Estimated by a model fitted to DFT

Crystal & Space group & System & Method & Remark & Result \\
\hline
wurtzite GaN & P63mc & Hf on Ga's site next to Y on Ga's site & surrogate HSE06 & - & binding energy ((Hf(Ga)-Y(Ga))^{+1} from Hf(Ga)^{+1} + Y(Ga)^{0}, positive means attraction) 0.07 eV \\
HfSiO4 (hafnium silicate) & I41/amd & germanium-chlorine pair (Ge(Hf)–Cl(i)) & ML-estimated HSE06 & shallow levels aren't counted & (-1/-3) level relative to the valence band maximum 5.31 eV \\
rutile (titanium dioxide) & - & native titanium interstitial paired with vanadium at an interstitial site & ML-estimated HSE06 & shallow levels aren't counted & (+5/+4) level relative to the valence band maximum 2.48 eV \\
tetragonal tin monoxide & - & diffusion of interstitial manganese, 1+ charge state & ML-estimated r2SCAN & - & migration barrier 0.58 eV \\
theta-alumina & - & scandium-vacancy pair (Sc(Al)–V(Al)) & ML-predicted HSE06 & shallow levels aren't counted & (0/-1) level relative to the valence band maximum 1.17 eV \\
diamond cubic Si & Fd-3m & interstitial Mn next to interstitial vanadium (V, which isn't a vacancy) & ML-HSE06 & - & binding energy (Fermi energy at the conduction band edge, positive means attraction) 1.29 eV \\
monoclinic hafnium oxide & P21/c & lutetium-iron pair (Lu(Hf)–Fe(i)) & ML-estimated HSE06 & - & binding energy (neutral pair from neutral constituents, positive means attraction) 3.56 eV \\
m-zirconia & - & boron-silicon pair (B(Zr)–Si(Zr)) & ML-predicted HSE06 & - & binding energy (neutral pair from neutral constituents, positive means attraction) 0.91 eV \\
4H-silicon carbide & - & vacancy-assisted diffusion of substitutional lithium on carbon sites, 1+ charge state & ML-predicted HSE06 & - & migration barrier 4.23 eV \\
zinc-blende ZnSe & F-43m & Ca on Zn's site next to Re on Zn's site & ML-predicted HSE06 & - & binding energy ((Ca(Zn)-Re(Zn))^{+2} from Ca(Zn)^{0} + Re(Zn)^{+2}, positive means attraction) 0.14 eV \\
cubic boron arsenide & - & sodium-tin pair (Na(B)–Sn(B)) & ML-estimated HSE06 & shallow levels aren't counted & (+1/0) level relative to the valence band maximum 0.5 eV \\
zinc blende Si0.5Ge0.5 & F-43m & gold-potassium pair (Au(Si)–K(i)), ordered alloy phase & ML-HSE06 & shallow levels aren't counted & (-1/-2) level relative to the valence band maximum 1.08 eV \\
quartz (silica) & P3221 & germanium-silicon pair (Ge(Si)–Si(i)) & surrogate HSE06 & shallow levels aren't counted & (+2/+1) level relative to the valence band maximum 3.43 eV \\
beta-silicon nitride & P63/m & silicon vacancy paired with vanadium at an interstitial site & surrogate HSE06 & - & binding energy ((V(Si)-vanadium(i))^{-3} from V(Si)^{-4} + vanadium(i)^{+1}, positive means attraction) 5.25 eV \\
InGaZnO4 (IGZO) & P2/m & selenium-silicon pair (Se(O)–Si(O)), ordered alloy phase & surrogate HSE06 & - & binding energy ((Se(O)-Si(O))^{+2} from Se(O)^{0} + Si(O)^{+2}, positive means attraction) 0.85 eV \\
hexagonal lanthanum oxide & P-3m1 & tellurium-carbon pair (Te(O)–C(i)) & ML-estimated HSE06 & - & binding energy ((Te(O)-C(i))^{+2} from Te(O)^{0} + C(i)^{+2}, positive means attraction) 0.82 eV \\
zinc blende ZnS & - & bromine-carbon pair (Br(S)–C(i)) & ML-predicted HSE06 & - & binding energy (Fermi energy at the valence band edge, positive means attraction) -0.9 eV \\
bixbyite indium oxide & - & calcium-molybdenum pair (Ca(In)–Mo(In)) & ML-predicted HSE06 & - & binding energy (Fermi energy at the conduction band edge, positive means attraction) 0.68 eV \\
diamond-cubic germanium & - & vacancy-assisted diffusion of substitutional vanadium on germanium sites, 2+ charge state & ML-predicted HSE06 & - & migration barrier 1.5 eV \\
zinc blende gallium phosphide & F-43m & niobium-tellurium pair (Nb(Ga)–Te(P)) & ML-predicted HSE06 & - & binding energy (neutral pair from neutral constituents, positive means attraction) 0.95 eV \\
α-quartz germanium dioxide & P3121 & iron-hydrogen pair (Fe(i)–H(i)) & surrogate HSE06 & - & binding energy (Fermi level at the host's own trapped hole's level, positive means attraction) -1.21 eV \\
tetragonal rutile tin dioxide & - & magnesium-nitrogen pair (Mg(Sn)–N(i)) & ML-estimated HSE06 & - & binding energy (Fermi energy at mid-gap, positive means attraction) 2.85 eV \\
MgO (magnesium oxide) & Fm-3m & oxygen-lithium pair (O(Mg)–Li(i)) & ML-HSE06 & - & binding energy ((O(Mg)-Li(i))^{0} from O(Mg)^{-1} + Li(i)^{+1}, positive means attraction) 1.68 eV \\
wurtzite beryllium oxide & - & diffusion of interstitial gold, 1+ charge state & ML-estimated r2SCAN & - & migration barrier 0.91 eV \\